Estimates, from a fitted model

# ML-estimated highest phonon frequency [cm-1]; ML-estimated Debye temperature [kelvin]; ML-estimated volume per atom [Å³ per atom]
Na$_{0.2}$Cs$_{0.8}$F, 233 190 24
SrTa$_{6}$O$_{16}$, 918 315 12.7
Hg0.61Cd0.39Se (F-43m), 183 158 28
NaAlCSN$_{2}$, 1924 344 16.9
Sr$_{2}$Fe$_{0.36}$Ni$_{0.64}$TeO$_{6}$, 755 409 12.4
YbNdGeO$_{5}$, 817 395 13.5
ScAsO$_{4}$, 914 584 11.3
Rb2ReH9, 2013 204 13.7
Ag$_{2}$PI$_{3}$O$_{11}$, 1015 213 14.7
AgScF$_{4}$, 510 329 13.0
Fe$_{4}$Sb$_{2}$O$_{9}$, 739 467 11.3
C$_{3}$Ga$_{5}$N, 891 498 12.4
ZrFe$_{0.051}$Co$_{0.119}$Se$_{2}$, 262 238 24
Ni2HgGeS4, 411 255 18.8
Ga$_{2}$BiSe$_{4}$, 286 192 27
RbLi₄InH₈, 1461 401 11.6